Surrogate-model predictions

Pm$\bar{3}$m CsPbBr$_{3}$(110) on Pna2$_{1}$ BiInO$_{3}$(010) / ML-estimated r2SCAN+rVV10 / separation work 0.7 J/m²